These calculated values have been blurred a little, so none is exact

At the approximate HSE06 level, a nearest-neighbor pair of a vacancy on the Hf site and Sn in place of one Hf atom in monoclinic HfO2 (space group P21/c) (remark: the host may rearrange around Sn_Hf–v_Hf(0); Sn_Hf–v_Hf can rearrange into a lower defect; the host may rearrange around v_Hf(0)) shows a binding energy for all-neutral constituents of -0.51 eV.

At the approximate HSE06 level, a complex of P on the Si sublattice and the Si vacancy at nearest-neighbour separation in 4H-SiC (remark: P_Si–v_Si can rearrange into a lower defect) shows a transition level above valence band (0/-1) of 1.37 eV.

According to approximate HSE06, the 1NN complex of F occupying one N site with one Zn atom in place of a host Ga atom in wurtzite GaN (space group P63mc) has an equilibrium binding energy at the valence band's top of 0.96 eV.

According to approximate HSE06, a vacancy on the nitrogen site in β-Si3N4 (space group P63/m) has a thermodynamic +1/0 level above the valence band of 2.44 eV.

According to approximate HSE06, substitutional P on the Ge sublattice diffusing with a Ge vacancy [-2] in Ge (space group Fd-3m) (diamond-cubic, unpaired electrons: 1) (remark: At the lowest form or the saddle a carrier is only weakly bound, and spreads over much of the supercell) has a diffusion barrier (in all three dimensions) of 0.46 eV.

According to approximate HSE06, N on O's site next to Sr on Zr's site in monoclinic ZrO2 (remark: N_O–Sr_Zr(+5) may not be converged; the host may rearrange around Sr_Zr(0)) has a binding energy (positive if they attract) (N_O(+5) + Sr_Zr(0) → N_O–Sr_Zr(+5)) of 1.26 eV.

According to approximate HSE06, In on Ga's site next to Ti on Ga's site in monoclinic Ga2O3 has a fixed-charge binding energy (q = +1) of 0.07 eV.

According to approximate r2SCAN, Fe in interstitial configuration in the 0 charge state in MoS2 (bulk 2H, unpaired electrons: 2) (remark: By the program's test, r2SCAN's top is a crossing of two electronic states, and not a smooth saddle; In r2SCAN, at the highest saddle, 1.0 electrons are in levels that lie above the host's conduction edge or under 0.15 eV below it, so they may be the host's, and the defect may not hold this charge there) has a diffusion barrier (within the (0 0 1) plane) of 0.45 eV.

According to approximate HSE06, the O_N–V_N complex in the +2 charge state in wurtzite AlN (remark: The guest and the vacancy have formal charges of one sign, so they may repel, and be kept together only by the definition) has a migration enthalpy (within the (0 0 1) plane) of 4.62 eV.

According to approximate HSE06, B replacing a Si atom next to a vacant O site in Si2N2O (space group Cmc21) has a charge-conserving binding energy for B_Si(-1) + v_O(0) → B_Si–v_O(-1) of -0.26 eV.

According to approximate HSE06, Mg on Al's site next to Ti on Al's site in α-Al2O3 (space group R-3c) has a location of ε(0/-1) above the valence band edge of 4.56 eV.

According to approximate HSE06, Cl on Se's site next to a vacancy of W in bulk 2H-WSe2 (remark: at or just beyond a band edge in HSE06) has a transition level above valence band (+1/0) of 0.21 eV.